Machine-learning estimates (not first-principles results).

Mg2HfO4 (Pbam), (101) surface, from the bulk band edges by ML-r2SCAN => electron affinity χ 1.19 eV
ZnCd$_{2}$Fe$_{2}$Sb$_{2}$Se$_{3}$ (C2/c, no. 15), (100) slab, from the bulk band edges by ML-HSE06 => electron affinity χ 4.15 eV
Ca$_{3}$TiSe$_{5}$ (I4/mcm, no. 140), (101) slab, from the bulk band edges by ML-HSE06 => electron affinity χ 4.00 eV
Na4Si2S5 (P-1), (101) surface, from the bulk band edges by ML-r2SCAN+rVV10 => electron affinity χ 1.62 eV
Mg$_{2}$O(SO$_{4}$) (C2/m, no. 12), (112) slab, from the bulk band edges by ML-HSE06 => electron affinity χ 1.82 eV
BaAl$_{2}$Sn$_{7}$S$_{13}$ (C2/m, no. 12), (10$\bar{1}$) slab, from the bulk band edges by ML-r2SCAN+rVV10 => electron affinity χ 4.03 eV
Y$_{2}$AgCuO$_{4}$ (P$\bar{6}$m2, no. 187), (30$\bar{3}$1) slab, from the bulk band edges by ML-r2SCAN+rVV10 => electron affinity χ 1.90 eV
La$_{4}$Sc$_{6}$O$_{15}$ (Ima2, no. 46), (110) slab, from the bulk band edges by ML-HSE06 => electron affinity χ 0.48 eV
AlGeSbO$_{6}$ (P4$_{2}$nm, no. 102), (100) slab, from the bulk band edges by ML-HSE06 => electron affinity χ 5.63 eV
MgCd$_{2}$ZnS$_{4}$ (I$\bar{4}$, no. 82), (110) slab, from the bulk band edges by ML-r2SCAN+rVV10 => electron affinity χ 4.17 eV
Ca$_{6}$Be$_{3}$B$_{5}$C$_{3}$N$_{7}$ (C2/c, no. 15), (100) slab, from the bulk band edges by ML-HSE06 => electron affinity χ 0.61 eV
Ti2Pd2InSb (I-42d), (101) surface, from the bulk band edges by ML-HSE06 => electron affinity χ 3.68 eV
Hf$_{7}$ZrO$_{16}$ (P$\bar{1}$, no. 2), (001) slab, from the bulk band edges by ML-r2SCAN => electron affinity χ 2.69 eV
YCuTeF (P4/nmm), (001) surface, from the bulk band edges by ML-HSE06 => electron affinity χ 3.09 eV
BaMgPF (P4/nmm), (100) surface, from the bulk band edges by ML-HSE06 => electron affinity χ 1.69 eV
Sr$_{2}$PdIrS$_{6}$ (C2, no. 5), (100) slab, from the bulk band edges by ML-r2SCAN => electron affinity χ 4.65 eV
PbSnGe$_{2}$Se$_{4}$ (Pm, no. 6), (10$\bar{1}$) slab, from the bulk band edges by ML-HSE06 => electron affinity χ 3.82 eV
RaAg$_{2}$SiTe$_{4}$ (I222, no. 23), (010) slab, from the bulk band edges by ML-r2SCAN+rVV10 => electron affinity χ 4.35 eV
NaCaPuCrF$_{10}$ (Aem2, no. 39), (100) slab, from the bulk band edges by ML-HSE06 => electron affinity χ 5.31 eV
SrHfN2 (P4/nmm), (101) surface, from the bulk band edges by ML-HSE06 => electron affinity χ 0.92 eV
HgSb$_{2}$ (Pna2$_{1}$, no. 33), (010) slab, from the bulk band edges by ML-r2SCAN+rVV10 => electron affinity χ 4.06 eV
Mg$_{2}$CdZnO$_{4}$ (I$\bar{4}$2m, no. 121), (110) slab, from the bulk band edges by ML-r2SCAN+rVV10 => electron affinity χ 4.14 eV
AgTl$_{3}$P$_{2}$Se$_{2}$ (P$\bar{4}$m2, no. 115), (001) slab, from the bulk band edges by ML-r2SCAN+rVV10 => electron affinity χ 5.09 eV
Y$_{2}$Se$_{3}$ (Pnma, no. 62), (001) slab, from the bulk band edges by ML-HSE06 => electron affinity χ 4.08 eV